At the ML-r2SCAN meta-GGA level, MgSn4N5 (space group Immm) shows a bulk modulus of 159 GPa. At the ML-r2SCAN+rVV10 level, Zn2Si2Se2S (space group P2_1) (remark: without LO-TO splitting) shows a highest zone-center phonon frequency of 477 cm⁻¹. At the ML-HSE06 + spin-orbit coupling level, ZnTe/In0.3125Ga0.6875As on GaAs(001) (remark: this method failed a lab check) shows an electron barrier from the first layer into the second of -0.94 eV. According to ML-HSE06 + spin-orbit coupling, the Ga0.9375In0.0625N/GaN heterojunction, (10−10) orientation, at the in-plane lattice constant of GaN (remark: this method failed a lab check) has an electron barrier from the first layer into the second of 0.15 eV. According to ML-HSE06 hybrid DFT, the (001) surface plane of MgBe3Te4 (space group I-42m) (from the bulk band edges) has an ionization potential of 5.81 eV. According to ML-HSE06 hybrid DFT, the (11-1) surface plane of NaSc4Ag3S8 (space group Pm) (from the bulk band edges) has an ionization potential of 5.72 eV. According to ML-r2SCAN+rVV10, amorphous SnGeS (atomic ratio Sn:Ge:S = 7:28:65) (remark: a learned potential made the glass) has a density of 2.98 g/cm³. According to ML-r2SCAN with HSE06 band edges, VAu2 on top of GaSb (001) (remark: this method failed a lab check) has an electron barrier of 0.45 eV. According to ML-r2SCAN meta-GGA, Y3Ta2In2 (space group P6_122) has a plasma frequency of 2.11 eV. At the ML-r2SCAN on a learned potential's paths level, nitrogen vacancy hopping in Hf2BN (space group P4/mmm) (path: the easiest) shows a migration barrier of 3.88 eV. At the ML-r2SCAN meta-GGA level, amorphous Ga59Zn25Sn16 oxide (remark: a learned potential made the glass) shows a static dielectric constant of 12.5. According to ML-r2SCAN meta-GGA, Mg5Zn6Ge4S15 (space group Cmc2_1) has a bulk modulus of 56 GPa. According to ML-HSE06 hybrid DFT, CuGeGaS (space group R3) has a predicted band gap of 0.72 eV. According to ML-HSE06 + spin-orbit coupling, the AlSb0.75As0.25/Ga0.75Al0.25Sb heterojunction, (001) orientation, at the in-plane lattice constant of InP (remark: this method failed a lab check) has an electron barrier from the first layer into the second of 0.08 eV. According to ML-r2SCAN+U, Ca7Cu8MgO16 (space group I-4m2) has a shear modulus of 66 GPa. According to ML-r2SCAN meta-GGA, LiEuW2O8 (space group C2/c) has a mean electron effective mass of 31 electron masses. According to ML-HSE06 + spin-orbit coupling, the InP/Ga0.0625In0.9375P heterojunction, (110) orientation, at the in-plane lattice constant of InP (remark: this method failed a lab check) has an electron barrier from the first layer into the second of -0.02 eV. At the ML-r2SCAN on a learned potential's paths level, magnesium vacancy hopping in MgAlB14 (magnesium aluminum boride) (space group Imma) (path: the easiest) shows a migration barrier of 1.06 eV. According to ML-r2SCAN+rVV10, CsAlSnHg3S7 (space group I-4) has a formation energy of -0.67 eV per atom. According to ML-r2SCAN meta-GGA, the (110) surface plane of Y12Al7P (space group I4/mcm) has a work function of 3.32 eV. At the ML-r2SCAN+rVV10 with HSE06 band edges level, Ga (010) deposited on BaF2 (110) shows an electron barrier of 3.64 eV. At the ML-r2SCAN meta-GGA level, a neutral indium monovacancy in CaSc7In4C4 (space group P-1) (μ_In at the In-rich limit) shows a formation energy of 1.54 eV. At the ML-HSE06 hybrid DFT level, the (001) surface plane of GeTi3O7 (space group P2_1/m) (from the bulk band edges) shows an ionization potential of 6.60 eV. At the ML-r2SCAN+rVV10 with HSE06 band edges level, a NdSe (100)/AlSb (111)A Schottky contact, lattice match 3 (remark: this method failed a lab check; 4f levels left out) shows an electron barrier of 0.82 eV.